Estimated by a model fitted to DFT

tetragonal AlInP₂ (001) [zincblende (100)]/antifluorite K₂Te (110)
functional: ML-predicted r2SCAN+rVV10
interface separation energy: 0.81 J/m2

Cr (110)/GeO₂ (0001) (quartz type) interface
functional: ML-predicted r2SCAN+rVV10
remark: this method failed a lab check: a work of adhesion's change between two substrates
work of interfacial separation per unit area: 1.66 J/m2